Surrogate-model predictions

* Os (10-11)/GdScO3 (110): estimated r²SCAN+rVV10 (remark: this method failed a lab check: work of separation) work of interfacial separation 1.91 J/m^2
* Pt2Ge3 (100)/ZnGeN2 (100): estimated r²SCAN+rVV10 (remark: this method failed a lab check: work of separation) work of interfacial separation 2.12 J/m^2
* hexagonal BN (0001)/LuTaO4 (010): estimated r²SCAN+rVV10 work of interfacial separation 0.36 J/m^2
* Pm-3m TlBr(110) on P-4m2 AlGaAs2(100) [zincblende (110)]: estimated r²SCAN+rVV10 work of interfacial separation 0.8 J/m^2
* ZrB2 (10-11)/MgAl2C2 (0001): estimated r²SCAN+rVV10 (remark: this method failed a lab check: work of separation) work of interfacial separation 2.27 J/m^2
* tetragonal YSi2 (001)/Zr5Al3C (10-10): estimated r²SCAN+rVV10 work of interfacial separation 3.05 J/m^2
* Zr2InN (0001)/HfIr3 (100): estimated r²SCAN+rVV10 work of interfacial separation 6.49 J/m^2
* TiN (001)–Mo-terminated MoB2 (0001) interface: estimated r²SCAN+rVV10 (remark: this method has passed no lab check, and failed one on pairs that react) work of separation (WoS) 2.76 J/m^2